# Neural-network predictions for possibly hypothetical materials (not first-principles results)

- amorphous SiO2/HfO2 with an oxide layer of 75% Sn and 25% Tc: ML-r2SCAN meta-GGA (remark: a learned potential made the glass; this method failed a lab check; the HfO2 is largely crystalline) shift in threshold voltage -0.068 V
- BaAu7HgIn7O16 (C2/m), (120) surface: ML-r2SCAN meta-GGA E$_{vac}$ − E$_{VBM}$ 5.06 eV